{"compound": "CaPa2Se6", "space_group": "C2/m", "method": "ML-r²SCAN shifted to the HSE06 gap + spin-orbit coupling", "refractive index at 589 nm": 3.07}
{"compound": "tetragonal C24H20N6O2", "space_group": "#127", "method": "ML-r²SCAN+rVV10", "universal anisotropy index": 4.7}